## film of TiGe2 on CdS (0001)
ML-DFT (r2SCAN) results
interfacial energy: 0.18 J m⁻²

## Zr6Ni2Sb2P2Au (R-3m)
ML-DFT (r2SCAN) results
plasma frequency ωp: 2.31 eV

## amorphous Ti74S26 oxynitride with 18% N
ML-DFT (r2SCAN) results
remark: a learned potential made the glass
energy of formation (E_form): -2.30 eV/atom

## Ba4MgAg3 (Pmm2)
ML-DFT (r2SCAN) results
plasma frequency ωp: 2.73 eV

## CsCdCl3 (R-3m)
ML-r2SCAN+U+rVV10 and HSE06 results
static dielectric constant ε0: 7.6

## interface of AlP with AlAsP (P content 18.75%), strained to In0.375Al0.625As (001)
ML-HSE06 with spin–orbit coupling results
remark: this method failed a lab check
barrier height for holes going from AlP to AlAs0.8125P0.1875: -0.20 eV

## melt-quenched amorphous Si49Te34Ag17
ML-r2SCAN+rVV10 results
remark: a learned potential made the glass
mass density: 4.98 g cm⁻³

## V-terminated VB2 (0001) with a K (110) overlayer
ML-r2SCAN+rVV10 results
remark: this method failed a lab check
work of separation (WoS): 1.17 J m⁻²

## amorphous Sc49H51 at 2.652 g/cm³
ML-r2SCAN+rVV10 results
remark: a learned potential made the glass
formation energy relative to the pure elements: -0.35 eV/atom

## Ti3Si3PO (C2/m)
ML-DFT (r2SCAN) results
E_form: -1.16 eV/atom

## Ca2SiO4 (100) [Pnma] grown on Zr3GeO8 (001) [I-42m]
ML-r2SCAN+rVV10 results
remark: this method failed a lab check
work of interfacial separation: 1.25 J m⁻²

## PoSb12Au3 (P21/c), (010) surface
ML-DFT (r2SCAN) results
S adsorption energy (r2SCAN): -0.01 eV

## Au (111) [Fm-3m]/LiI (110) [Fm-3m], lattice match 3
ML-r2SCAN+rVV10 with HSE06 band edges results
remark: this method failed a lab check
Schottky barrier height for electrons: 3.13 eV

## Lu3InO6 (P-1)
ML-DFT (r2SCAN) results
ε_inf: 3.97

## interface of LaSc0.25In0.75O3 with Ba0.5Pb0.5Zr0.75Ge0.25O3, strained to SrHfO3 (001)
an ML model of a dielectric-dependent hybrid with spin–orbit coupling results
remark: this method failed a lab check
barrier height for holes going from LaSc0.25In0.75O3 to Ba0.5Pb0.5Zr0.75Ge0.25O3: -0.33 eV

## amorphous Al49Si39Mg12 oxide
ML-DFT (r2SCAN) results
remark: a learned potential made the glass
estimated bandgap energy with band tails included: 4.34 eV